Learned estimates of DFT results for materials that may not exist:

When GeNb2O7 (Pnna) is calculated with ML-r²SCAN, the low-frequency dielectric constant is 26.5.